Rough figures, taken from calculations and perturbed at random.

The approximate r²SCAN binding energy Eb ((Si_Hf–Sr_Hf)^{-2} from Si_Hf^{0} + Sr_Hf^{-2}, > 0 is attractive) for Si on Hf's site next to Sr on Hf's site in HfZrO4 (Pc, an ordered alloy) is about 0.7 eV.
Approximate PBE0 predicts the binding energy Eb ((Zr_Al–Zr_Al)^{0} from Zr_Al^{0} + Zr_Al^{0}, > 0 is attractive) for the Zr_Al–Zr_Al pair in alpha-Al2O3 to be about 1.62 eV.
For the binding energy Eb ((Ga_Zr–N_O)^{+4} from Ga_Zr^{-1} + N_O^{+5}, > 0 is attractive) of Ga on Zr's site next to N on O's site in monoclinic ZrO2 (P21/c), approximate r²SCAN yields about 2.49 eV.
The binding energy Eb ((N_O–H_i)^{0} from N_O^{-1} + H_i^{+1}, > 0 is attractive) obtained with approximate PBE0 for the H_i–N_O pair in θ-Al2O3 is 2.22 eV.
[approximate HSE] The binding energy Eb (Fermi level at the conduction band minimum, > 0 is attractive) for the C_i–Mg_Si pair in 4H-SiC (remark: Mg_Si–C_i can rearrange into a lower defect) is about 0.03 eV.
The approximate r²SCAN value of the binding energy Eb ((Li_Al–Zn_Al)^{-2} from Li_Al^{-1} + Zn_Al^{-1}, > 0 is attractive) for the Zn_Al–Li_Al pair in AlN is about 0.10 eV.
The table lists the approximate HSE binding energy Eb (Fermi level at the conduction band minimum, > 0 is attractive) for the N_B–Be_B pair in h-BN (remark: the host may rearrange around N_B(-1)) as about -0.24 eV.
In approximate PBE0, the binding energy Eb ((C_O–V_O)^{-1} from C_O^{-2} + V_O^{+1}, > 0 is attractive) associated with the V_O–C_O pair in monoclinic ZrO2 (P21/c, No. 14) is 0.96 eV.
Modelling the B_C–B_C pair in 3C-SiC with approximate HSE, one finds that the binding energy Eb (Fermi level at the valence band maximum, > 0 is attractive) is 0.72 eV.
The approximate PBE0 functional places the binding energy Eb ((Mg_Al–Si_Al)^{+1} from Mg_Al^{0} + Si_Al^{+1}, > 0 is attractive) for the Si_Al–Mg_Al pair in AlN at 0.5 eV.
Next is the N_O–Hf_Ge pair in quartz-type GeO2 (remark: the host may rearrange around Hf_Ge–N_O(+2); the host may rearrange around N_O(+2)), where approximate r²SCAN puts the binding energy Eb ((Hf_Ge–N_O)^{+2} from Hf_Ge^{0} + N_O^{+2}, > 0 is attractive) at about 0.8 eV.
Checked the approximate PBE0 binding energy Eb ((V_O–V_O)^{-2} from V_O^{-2} + V_O^{0}, > 0 is attractive) for the V_O–V_O pair in hexagonal La2O3 (P-3m1, No. 164) and got 0.16 eV.
The approximate r²SCAN data give the binding energy Eb ((Pt_Si–O_i)^{0} from Pt_Si^{0} + O_i^{0}, > 0 is attractive) for the O_i–Pt_Si pair in Si as about 0.1 eV.
The entry for the N_O–B_Si pair in Si2N2O (Cmc21, No. 36) records the approximate r²SCAN binding energy Eb ((B_Si–N_O)^{+1} from B_Si^{0} + N_O^{+1}, > 0 is attractive) as 1.30 eV.
Next is the Zr_Si–C_Si pair in α-quartz SiO2, where approximate r²SCAN puts the binding energy Eb ((C_Si–Zr_Si)^{-1} from C_Si^{0} + Zr_Si^{-1}, > 0 is attractive) at 1.52 eV.
We consider the V_Y–N_O pair in cubic Y2O3 (Ia-3, No. 206) (remark: N_O–v_Y(-4) may not be converged), for which the approximate HSE binding energy Eb ((N_O–V_Y)^{-4} from N_O^{-1} + V_Y^{-3}, > 0 is attractive) is -1.30 eV.
